Compound  Space group  Method  Birefringence in the long-wavelength limit
Cu1 Hf3 O24 P6 Pb2  No. 1  ML-r2SCAN+U shifted to the HSE06 gap  0.030
Ga1 O9 Sc1 Se3  No. 19  ML-r2SCAN shifted to the HSE06 gap  0.050
Cu1 F2 Se4 Te2  No. 15  ML-r2SCAN+rVV10 shifted to the HSE06 gap  0.91
K3 Np2 O9 Pb1  No. 9  ML-r2SCAN shifted to the HSE06 gap  0.0140
Fr2Cs5O2Br3  I4/mmm  ML-r2SCAN+rVV10 shifted to the HSE06 gap  0.045
Rb4PbCl6  R-3c  ML-r2SCAN shifted to the HSE06 gap+SOC  0.0083
Na2LiInP2  Cmce  ML-r2SCAN shifted to the HSE06 gap  0.133
Co2 O6 Sn1 Sr1  No. 146  ML-r2SCAN+U shifted to the HSE06 gap  0.073
CdV3(P2O7)2  P21/c  ML-r2SCAN+U shifted to the HSE06 gap  0.0259
F2 O6 Sb2 Ti1  No. 164  ML-r2SCAN+rVV10 shifted to the HSE06 gap  0.145
Cr2 F6 Fr2 Mn1 S3  No. 4  ML-r2SCAN+U shifted to the HSE06 gap  0.226
Li4WFeO6  C2  ML-r2SCAN+U shifted to the HSE06 gap  0.117